Provenance: each value below was estimated by a machine-learned model emulating the named method, and none was calculated or measured. Some random noise has been added.

For a system consisting of Mg on a host lattice site placed at the Y5Ge3 (Mn5Si3 type)-on-silicon(111) interface (remark: an idealized interface), the ML-estimated DFT-r2SCAN interfacial segregation energy (energy at the preferred interface site, taking the semiconductor interior as zero) is -2.1 eV.
The ML-estimated DFT-r2SCAN data give the film-substrate work of separation (including relaxation, with the impurity remaining on the surface where it is more stable) for palladium(111) on zinc oxide (10-10) (wurtzite structure) with 3.0 atoms/nm² of S between them (remark: not checked against measurements) as 0.49 J/m^2.
If ML-estimated DFT-r2SCAN is used for indium(101)/nickel monosilicide (011) (MnP structure) with an amount of Mn equivalent to 2/3 ML between film and substrate (remark: not checked against measurements), the resulting work of separation (relaxed separated slabs minus the joined interface, per unit area, with the impurity on its preferred side) is 2.4 J/m^2.
For the stepwise interstitial binding energy of a single Au interstitial attached to a vacancy decorated with one As on adjacent substitutional sites in Ge (remark: all defects neutral), ML-estimated DFT-HSE06 yields about 4.1 eV.
Note on an interstitial Cu atom at an interface site in the lanthanum/germanium(110) stack (remark: an idealized interface): dopant segregation energy (positive if the dopant prefers the semiconductor interior to every interface site) with ML-estimated DFT-r2SCAN is -2.55 eV.
Turning to an overlayer of vanadium(110) on yttrium oxide (110) (bixbyite structure) with 0.42 ML of O at the buried interface (remark: not checked against measurements), the ML-estimated DFT-r2SCAN separation energy per unit area (after relaxation, impurity kept on the side that minimizes the energy) amounts to about 0.96 J/m^2.
The predicted pairing energy (neutral pair from neutral constituents, energy cost of separating the pair) for the aluminum–zinc complex (Al_i–Zn_i) in zinc-blende Si0.5Ge0.5 (long-range-ordered alloy), using ML-estimated DFT-HSE06, is about 1.2 eV.
Applied to the titanium nitride (rock salt)/silicon(110) interface with the Ru_i defect (remark: an idealized interface), ML-estimated DFT-r2SCAN gives the interface segregation energy as -2.8 eV.
If you need the binding energy (positive if they attract) (between neutral defects) for a S interstitial defect complexed with a Ru interstitial defect in diamond-cubic Ge, ML-estimated DFT-HSE06 gives 1.19 eV.
